Task: estimate the ML-r²SCAN+rVV10 result for SnO$_{2}$(101)/TaGe$_{2}$(10$\bar{1}$0) (remark: this method failed a lab check).
Answer: work of separation 2.72 J/m²

Q: What does ML-DFT (r2SCAN) give for amorphous Hf-Ge-Ta-O (cation ratio Hf:Ge:Ta = 37:34:29) (remark: a learned potential made the glass)?
A: The static dielectric constant is 13.3.

Q: What does ML-r²SCAN+rVV10 with HSE06 band edges give for the 1T-TaS$_{2}$/SnO monolayer contact (remark: this method failed a lab check)?
A: The electron barrier is 2.81 eV.

Q: What does ML-r²SCAN and r²SCAN+rVV10 give for HgB$_{4}$As$_{4}$Se in R3m, no. 160?
A: The static permittivity is 12.9.